Compound & Symmetry & System & Functional & Remark & Result \\
\hline
hexagonal Cu3 Hf2 P3 & P6_3/mcm, hexagonal & - & ML-DFT-r2SCAN & - & formation energy -0.7 eV atom⁻¹ \\
hexagonal In2 Rh1 Si3 & P6/mmm, hexagonal & - & ML-DFT-r2SCAN & - & plasma frequency 5.3 eV \\
crystalline W3Mg on an Al2O3 substrate, with 4.5 interfacial O atoms per nm² & - & - & ML-DFT-r2SCAN & a learned potential made the glass; this method failed a lab check & effective work function (EWF) 4.1 eV \\
ML h-BN on a Pt(111) electrode & - & - & ML-r2SCAN+rVV10 & - & unrelaxed work of adhesion 0.5 J m⁻² \\
cubic Ag1 P2 Pt1 Rb2 & I2_13, cubic & - & ML-DFT-r2SCAN & - & formation energy -0.5 eV atom⁻¹ \\
GaAs0.5Sb0.5/GaAs0.5625Sb0.4375 on GaAs(001) & - & - & ML-HSE06 + spin-orbit coupling & this method failed a lab check & VBO (first layer − the second layer) 0.0 eV \\
I4/mmm NbGa3(001) on Fm-3m Rh(111) & - & - & ML-r2SCAN+rVV10 & this method failed a lab check & work of separation (WoS) 4.7 J m⁻² \\
Cu4Au5Zn & P4/mmm & - & ML-DFT-r2SCAN & - & formation energy -0.1 eV atom⁻¹ \\
In0.1875Al0.375Ga0.4375As/ZnSe on AlAs0.9375P0.0625(001) & - & - & ML-HSE06 + spin-orbit coupling & this method failed a lab check & VBO (first layer − the second layer) 0.8 eV \\
monoclinic Hg2 Po1 S1 & P2/m, monoclinic & - & ML-r2SCAN+rVV10 & - & shear modulus μ 9 GPa \\
hexagonal Ca1 Np2 S1 & P6_3/mmc, hexagonal & (11-23)-oriented surface & ML-DFT-r2SCAN & - & workfunction 2.9 eV \\
monoclinic Eu1 F7 Zr1 & P2_1/m, monoclinic & (001)-oriented surface & ML-r2SCAN+rVV10 & - & E_vac − E_VBM 9.2 eV \\
KNi2TiO3(AsO4) & R-3 & - & ML-r2SCAN+U & - & hole effective mass mp* 11 m0 \\
monoclinic Au2 O15 Rb2 Sn3 Ta2 & C2, monoclinic & - & ML-DFT-HSE06 & - & predicted band gap Eg 3.4 eV \\
a-Si–Sb–S (81 at.% Si, 9 at.% Sb and 10 at.% S) & - & - & ML-r2SCAN+rVV10 & a learned potential made the glass & elastic modulus 80 GPa \\
monoclinic O5 Sb1 Sc1 Sr1 & C2/c, monoclinic & - & ML-HSE06, on the structure from r2SCAN+U & - & ε_inf 3.4 \\